{"compound": "AlAgP2Se6", "space_group": "C2", "method": "ML-r2SCAN+rVV10, quasi-harmonic to first order", "direction-averaged linear expansion coefficient αL(300 K) computed with the r2SCAN functional [10⁻⁶/K]": 14.6}
{"compound": "NaTaxSb1−xO3 (x = 0.75)/KTaxSb1−xO3 (x = 0.75), (001) orientation, at the in-plane lattice constant of SrTiO3", "method": "an ML model of a dielectric-dependent hybrid+SOC", "remark": "this method failed a lab check", "electron barrier from NaTa0.75Sb0.25O3 into KTa0.75Sb0.25O3 [eV]": -0.43}
{"compound": "Ge–Sb–Se glass (20 at.% Ge, 21 at.% Sb and 59 at.% Se)", "method": "ML-r2SCAN+rVV10", "remark": "a learned potential made the glass", "ΔEf [eV per atom]": -0.17}
{"compound": "InxGa1−xAs (x = 0.375)/HgxCd1−xSe (x = 0.1875), (001) orientation, at the in-plane lattice constant of Cd0.4375Mg0.5625S", "method": "ML-HSE06+SOC", "remark": "this method failed a lab check", "electron barrier from In0.375Ga0.625As into Hg0.1875Cd0.8125Se [eV]": -0.37}
{"compound": "Bi3Mg6As", "space_group": "P-3m1", "system": "point defect P(As), defect formation energy minimized over growth conditions", "method": "ML-r2SCAN+rVV10 with HSE06 band edges", "remark": "further charges may be stable", "defect formation energy at mid-gap [eV]": 0.14}
{"compound": "Sn2Ba11As10", "space_group": "P3_112", "system": "point defect Co(i)", "method": "an ML model of the study of a defect (r2SCAN+rVV10, against HSE06's band edges)", "remark": "further charges may be stable", "defect formation energy E_f (EF at midgap, most favorable chemical potentials) [eV]": 1.55}
{"compound": "La2TlTe", "space_group": "P4/mmm", "system": "(102) surface", "method": "ML-r²SCAN", "E_vac − EF [eV]": 3.13}
{"compound": "4H SiC(0001)A/cubic GaAs(111)B", "method": "ML-r2SCAN+rVV10 with HSE06 band edges", "hole barrier from SiC into GaAs [eV]": -1.10}
{"compound": "β-(AlxGa1−x)2O3 (x = 0.75)/β-(AlxGa1−x)2O3 (x = 0.375), (001) orientation, at the in-plane lattice constant of β-Al0.5Ga1.5O3", "method": "an ML model of a dielectric-dependent hybrid+SOC", "remark": "this method failed a lab check", "electron barrier from β-Al1.5Ga0.5O3 into β-Al0.75Ga1.25O3 [eV]": -0.67}
{"compound": "Al0.9375Ga0.0625Sb/In0.4375Al0.5625Sb on Al0.75Ga0.25Sb(001)", "method": "ML-HSE06+SOC", "remark": "this method failed a lab check", "hole barrier from Al0.9375Ga0.0625Sb into In0.4375Al0.5625Sb [eV]": -0.29}
{"compound": "InAs/In0.1875Al0.6875Ga0.125As0.375Sb0.625 on AlP0.0625Sb0.9375(001)", "method": "ML-HSE06+SOC", "remark": "this method failed a lab check", "hole barrier from InAs into In0.1875Al0.6875Ga0.125As0.375Sb0.625 [eV]": -0.16}
{"compound": "Fm-3m Ag(111) on I4/mmm Ba2SnO4(001), fit 2", "method": "ML-r2SCAN+rVV10 with HSE06 band edges", "remark": "this method failed a lab check", "Schottky barrier Φn [eV]": 2.04}
{"compound": "Zr (111) surface", "space_group": "Im-3m", "method": "ML-r²SCAN", "surface energy [J/m²]": 1.62}
{"compound": "YIr5Al2", "space_group": "I4/mmm", "system": "neutral Ir vacancy, Ir-rich", "method": "ML-r²SCAN", "energy of formation [eV]": 1.23}
{"compound": "Ga3Ge2", "space_group": "P-3m1", "method": "ML-r²SCAN", "bulk elastic modulus [GPa]": 61}
{"compound": "PtPd6Ti2", "space_group": "C2/m", "method": "ML-r²SCAN", "formation energy per atom [eV per atom]": -0.60}